Compound  Theory  Interface energy [J/m²]
YTe on AlN(0001)  ML-r2SCAN  1.30